Estimated by a model fitted to DFT

estimated hybrid DFT (HSE06) gives the Cr interstitial complexed with a Be-for-Hf substitution (Cr_{i}–Be_{Hf}) in monoclinic hafnium dioxide [P2_1/c, no. 14] a binding energy of the complex (> 0 is attractive) for Be_{Hf}[2−] + Cr_{i}[−] → (Be_{Hf}–Cr_{i})[3−] of 0.49 eV.

ML-hybrid DFT (HSE06) predicts that the Cl interstitial complexed with a Re-for-Zr substitution (Cl_{i}–Re_{Zr}) in monoclinic zirconium oxide has a binding energy of the complex (> 0 is attractive) for n-type limit, E_F = E_c of 0.21 eV.

estimated hybrid DFT (HSE06) predicts that As on P's site next to Cd on In's site in zinc-blende InP [F-43m] has a binding energy of the complex (> 0 is attractive) for As_{P}[0] + Cd_{In}[−] + h⁺ → (As_{P}–Cd_{In})[0] of 0.2 eV.

ML-predicted hybrid DFT (HSE06) gives the F interstitial complexed with a Sn-for-Al substitution (F_{i}–Sn_{Al}) in theta-aluminium oxide a binding energy of the complex (> 0 is attractive) for Sn_{Al}[+] + F_{i}[0] → (Sn_{Al}–F_{i})[+] of 0.12 eV.

ML-hybrid DFT (HSE06) gives a W-for-Ga substitution complexed with a Mg-for-Ga substitution (W_{Ga}–Mg_{Ga}) in hexagonal gallium(III) nitride a binding energy of the complex (> 0 is attractive) for E_F = E_v + E_g/2 of 1.04 eV.

surrogate hybrid DFT (HSE06) predicts that the H interstitial complexed with a Sc-for-Si substitution (H_{i}–Sc_{Si}) in quartz (silicon dioxide) [P3_221, no. 154] has a binding energy of the complex (> 0 is attractive) for n-type limit, E_F = E_c of -0.54 eV.

surrogate hybrid DFT (HSE06) predicts that a S-for-C substitution complexed with a Pt-for-Si substitution (S_{C}–Pt_{Si}) in 4H-carborundum has a binding energy of the complex (> 0 is attractive) for Pt_{Si}[2−] + S_{C}[0] → (Pt_{Si}–S_{C})[2−] of 2.71 eV.

surrogate hybrid DFT (HSE06) gives As on N's site next to interstitial Na in wurtzite AlN [P63mc] a binding energy of the complex (> 0 is attractive) for neutral defects of 0.22 eV.

ML-predicted hybrid DFT (HSE06) gives the La vacancy complexed with a Ga-for-La substitution (V_{La}–Ga_{La}) in hexagonal lanthanum(III) oxide a binding energy of the complex (> 0 is attractive) for neutral defects of 0.51 eV.

estimated hybrid DFT (HSE06) predicts that an Y-for-Ga substitution complexed with a Ti-for-Ga substitution (Y_{Ga}–Ti_{Ga}) in beta-gallia has a binding energy of the complex (> 0 is attractive) for E_F = E_v + E_g/2 of 0.14 eV.

ML-estimated hybrid DFT (HSE06) predicts that S on O's site next to Ta on Hf's site in HfZrO4 [Pc] (an ordered alloy) has a binding energy of the complex (> 0 is attractive) for S_{O}[0] + Ta_{Hf}[4−] → (S_{O}–Ta_{Hf})[4−] of 0.98 eV.

ML-predicted hybrid DFT (HSE06) gives a W-for-Ga substitution complexed with an Al-for-Ga substitution (W_{Ga}–Al_{Ga}) in zinc-blende gallium(III) arsenide a binding energy of the complex (> 0 is attractive) for n-type limit, E_F = E_c of 0.03 eV.